Estimates, from a fitted model

Example 2.3. Ba3H2Nd2O5 has an ML-estimated highest optical phonon frequency of 1093 cm^-1.